Machine-learning estimates, not calculations

Within surrogate HSE06, a pair made of a selenium-for-arsenic substitution and a molybdenum-for-gallium substitution in GaAs (remark: shallow levels aren't counted) is found to have a (1+/0) thermodynamic transition level above the valence band edge of 0.73 eV.